Machine-learning estimates, not calculations

Formula & System & Method & Result \\
\hline
monoclinic hafnium oxide & pair made of an oxygen monovacancy and nitrogen incorporated on the oxygen sublattice & ML-estimated hybrid DFT (HSE06) & binding energy (positive if they attract) (N_O(+2) + v_O(+2) → N_O–v_O(+4)) -0.38 eV \\
baddeleyite (zirconia) & pair made of indium incorporated on the zirconium sublattice and barium incorporated on the zirconium sublattice & estimated hybrid DFT (HSE06) & binding energy (positive if they attract) (between neutral defects) 1.06 eV \\
alpha-gallium nitride & pair made of an interstitial fluorine atom and sulfur incorporated on the nitrogen sublattice & ML-hybrid DFT (HSE06) & binding energy (positive if they attract) (Fermi level at the conduction band's bottom) 0.67 eV \\